ML-HSE06 gives Ra2GaTaO6 in P21/c a predicted E_gap of 5.37 eV.
ML-HSE06 gives Cu3ZnO4 in C222 a predicted E_gap of 2.70 eV.